Machine-learning estimates, not calculations

Q: What does estimated r2SCAN+rVV10 give for P-6m2 MoP(0001) on Fm-3m ThO2(110) (remark: this method failed a lab check: work of separation)?
A: The work of separation is 1.66 J/m².

Q: What does estimated r2SCAN+rVV10 give for P63/mmc Ti(10-11) on Pmc21 InGaN2(100) [wurtzite (11-20)] (remark: this method failed a lab check: work of separation)?
A: The work of separation is 3.91 J/m².

Q: What does estimated r2SCAN+rVV10 give for a CoAl(110) [Pm-3m]/BeTe(111)B [F-43m] stack (remark: this method failed a lab check: work of separation)?
A: The work of separation is 1.25 J/m².

Q: What does estimated r2SCAN+rVV10 give for a GaO2H(100) [Pnma]/RbCaF3(100) [Pm-3m] stack?
A: The work of separation is 0.65 J/m².

Task: estimate the estimated r2SCAN+rVV10 result for an YNi2(100) [Fd-3m]/Cu(111) [Fm-3m] stack.
Answer: work of separation 3.12 J/m²

Q: What does estimated r2SCAN+rVV10 give for a ScAl3(110) [Pm-3m]/Ca(100) [Fm-3m] stack?
A: The work of separation is 1.83 J/m².

Q: What does estimated r2SCAN+rVV10 give for a BaCu2O2(100) [I41/amd]/MoSe2(0001) [P63/mmc] stack?
A: The work of separation is 0.59 J/m².

Task: estimate the estimated r2SCAN+rVV10 result for a LaCuOSe(101) [P4/nmm]/AgScSe2(0001) [P-3m1] stack.
Answer: work of separation 1.34 J/m²